Q: What does ML-r2SCAN give for a crystalline Zr3NbC4 gate on Al2O3 (remark: a learned potential made the glass; this method failed a lab check)?
A: The effective work function (EWF) is 4.09 eV.

Q: What does ML-r2SCAN give for a Ru3Zr gate on SiO2 (remark: a learned potential made the glass; this method failed a lab check)?
A: The effective work function (EWF) is 4.07 eV.

Q: What does ML-r2SCAN give for a crystalline MoC gate on HfSiO4, with 7 interfacial O atoms per nm² (remark: a learned potential made the glass; this method failed a lab check)?
A: The effective work function (EWF) is 4.86 eV.

Task: estimate the ML-r2SCAN result for Ru3Lu on amorphous SiO2 (remark: a learned potential made the glass; this method failed a lab check).
Answer: effective work function (EWF) 3.73 eV

Task: estimate the ML-r2SCAN result for a largely disordered Tc3Zr gate on Al2O3, with 4.5 interfacial O atoms per nm² (remark: a learned potential made the glass; this method failed a lab check).
Answer: effective work function (EWF) 4.37 eV

Task: estimate the ML-r2SCAN result for W3Sb on amorphous HfO2 with 2 O/nm² between them (remark: a learned potential made the glass; this method failed a lab check).
Answer: effective work function (EWF) 4.47 eV

Task: estimate the ML-r2SCAN result for largely disordered Lu on amorphous HfO2 with 7 O/nm² between them (remark: a learned potential made the glass; this method failed a lab check).
Answer: effective work function (EWF) 3.36 eV

Q: What does ML-r2SCAN give for a Mn3Co gate on SiO2 (remark: a learned potential made the glass; this method failed a lab check)?
A: The effective work function (EWF) is 4.29 eV.

Task: estimate the ML-r2SCAN result for In3Zr on amorphous Al2O3 with 7 O/nm² between them (remark: a learned potential made the glass; this method failed a lab check).
Answer: effective work function (EWF) 4.74 eV

Q: What does ML-r2SCAN give for a crystalline Mo3WC4 gate on ZrO2, with 4.5 interfacial O atoms per nm² (remark: a learned potential made the glass; this method failed a lab check)?
A: The effective work function (EWF) is 4.27 eV.

Q: What does ML-r2SCAN give for a Zr3Rh gate on HfO2 (remark: a learned potential made the glass; this method failed a lab check)?
A: The effective work function (EWF) is 3.49 eV.

Q: What does ML-r2SCAN give for Cu3Ag on amorphous HfO2 with 4.5 O/nm² between them (remark: a learned potential made the glass; this method failed a lab check)?
A: The effective work function (EWF) is 5.36 eV.

Task: estimate the ML-r2SCAN result for Ir3Zr on amorphous ZrO2 (remark: a learned potential made the glass; this method failed a lab check).
Answer: effective work function (EWF) 4.39 eV

Q: What does ML-r2SCAN give for a largely disordered Zr3Pt gate on Al2O3 (remark: a learned potential made the glass; this method failed a lab check)?
A: The effective work function (EWF) is 3.66 eV.

Q: What does ML-r2SCAN give for a LuSn gate on SiO2 (remark: a learned potential made the glass; this method failed a lab check)?
A: The effective work function (EWF) is 3.66 eV.

Task: estimate the ML-r2SCAN result for an AuZr gate on HfO2 (remark: a learned potential made the glass; this method failed a lab check).
Answer: effective work function (EWF) 3.57 eV